Task: estimate the ML model of a learned potential result for amorphous Si54O46 oxynitride with 26% N.
Answer: density 2.64 g/cm³

Q: What does an ML model of a learned potential give for amorphous yttrium silicon oxide (Y0.79Si0.21O1.605)?
A: The density is 4.65 g/cm³.

Q: What does an ML model of a learned potential give for amorphous magnesium aluminum scandium oxide (Mg0.76Al0.19Sc0.05O1.12)?
A: The density is 2.99 g/cm³.

Q: What does an ML model of a learned potential give for a-Ge-Se-Sb-Si (27 at.% Se, 14 at.% Sb and 14 at.% Si, balance Ge)?
A: The density is 4.62 g/cm³.

Q: What does an ML model of a learned potential give for amorphous silicon aluminum titanium oxide (Si0.48Al0.48Ti0.04O1.76)?
A: The density is 2.49 g/cm³.

Q: What does an ML model of a learned potential give for a-S-As-Ge (28 at.% As and 7 at.% Ge, balance S)?
A: The density is 2.76 g/cm³.

Q: What does an ML model of a learned potential give for amorphous aluminum silicon tantalum oxide (Al0.58Si0.33Ta0.09O1.755)?
A: The density is 3.15 g/cm³.

Task: estimate the ML model of a learned potential result for amorphous yttrium silicon lanthanum magnesium oxide (Y0.42Si0.38La0.12Mg0.08O1.65).
Answer: density 4.28 g/cm³

Q: What does an ML model of a learned potential give for a-Sb-Si (37 at.% Si, balance Sb)?
A: The density is 5.03 g/cm³.

Task: estimate the ML model of a learned potential result for amorphous aluminum silicon titanium oxide (Al0.68Si0.25Ti0.07O1.66).
Answer: density 2.75 g/cm³

Q: What does an ML model of a learned potential give for a-Se-As-Ga-Al-Te (21 at.% As, 17 at.% Ga, 14 at.% Al and 7 at.% Te, balance Se)?
A: The density is 4.42 g/cm³.

Q: What does an ML model of a learned potential give for amorphous Si50La50 oxynitride with 29% N?
A: The density is 4.84 g/cm³.

Q: What does an ML model of a learned potential give for amorphous Se76Y24 oxynitride with 32% N?
A: The density is 4.21 g/cm³.

Q: What does an ML model of a learned potential give for a-Se-Si-Ge (22 at.% Si and 17 at.% Ge, balance Se)?
A: The density is 3.61 g/cm³.

Q: What does an ML model of a learned potential give for amorphous lanthanum scandium tantalum oxide (La0.4Sc0.33Ta0.27O1.77)?
A: The density is 6.04 g/cm³.

Task: estimate the ML model of a learned potential result for a-Te-As (8 at.% As, balance Te).
Answer: density 5.83 g/cm³